Surrogate-model predictions for materials that may not exist (not calculations):

- K8Ag32BrF39 (space group P4), (102) surface: ML-DFT (r2SCAN) surface formation energy 0.40 J/m^2
- interface of Ca0.5Pb0.5Zr0.5Sn0.5O3 with PbTi0.25Sn0.75O3, (001) orientation, at the in-plane lattice constant of BaSnO3: an ML model of a dielectric-dependent hybrid + SOC (remark: this method failed a lab check) ΔE_c (PbSn0.75Ti0.25O3 relative to Ca0.5Pb0.5Zr0.5Sn0.5O3) -1.28 eV
- La2GaH4Se2 (space group C2/c): ML-DFT (r2SCAN) predicted energy band gap 1.61 eV
- interface of Sr0.5Ba0.5TiO3 with Ba0.5Pb0.5Hf0.5Ti0.5O3, (001) orientation, at the in-plane lattice constant of KTaO3: an ML model of a dielectric-dependent hybrid + SOC (remark: this method failed a lab check) ΔE_v (Ba0.5Sr0.5TiO3 relative to Ba0.5Pb0.5Hf0.5Ti0.5O3) -0.45 eV
- CuO5Pd4 (space group Cccm, orthorhombic), neutral missing O atom, O-rich chemical potentials: ML-DFT (r2SCAN) formation enthalpy 2.96 eV
- P4/nmm BaHCl(001) on Pm-3m BaSnO3(100): ML-r2SCAN+rVV10 with HSE06 band edges ΔE_v (BaHCl relative to BaSnO3) 0.66 eV
- TiAuSi (space group Pnma): ML-DFT (r2SCAN) formation energy from the elements -0.49 eV per atom
- amorphous Hf0.8B0.2O1.9 on GaN: ML-r2SCAN with hybrid band edges (remark: a learned potential made the glass; this method failed a lab check) ΔE_c (Hf0.8B0.2O1.9 relative to GaN) 2.20 eV